These calculated values have been blurred a little, so none is exact

approximate HSE06 run on ferroelectric orthorhombic hafnia, Ta–H complex (Ta_Hf–H_i) (remark: some electrons of Ta_Hf–H_i(-5) may be the host's own; some electrons of Ta_Hf(-4) may be the host's own) finished: E_bind (energy released on pairing) for Ta_Hf^-4 + H_i^-1 → (Ta_Hf–H_i)^-5 = -0.33 eV